(10-1) Zn3S2O9 surface (space group P21/m, monoclinic)
functional: ML-RPBE
N adsorption energy (RPBE): 3.02 eV

(103) Y5Pt2As surface (space group I4/mcm, tetragonal)
functional: ML-r2SCAN
DFT-r2SCAN adsorption energy of atomic nitrogen: -2.70 eV